Surrogate-model predictions

Compound	Theory	Interfacial work of separation [J/m^2]
YB6 (110) on top of Nb5Se4 (110)	estimated r²SCAN+rVV10	1.33
TaSi2 (0001) on top of Re (0001)	estimated r²SCAN+rVV10	5.69